Surrogate-model predictions

surrogate HSE06 run on diamond cubic Si in Fd-3m, interstitial H next to interstitial K (remark: shallow levels aren't counted) finished: Ec − ε(+2/0) = 0.95 eV
estimated HSE06 run on beta-Si₃N₄, C–Li complex (C_Si–Li_Si) (remark: shallow levels aren't counted) finished: Ec − ε(−1/−2) = 3.61 eV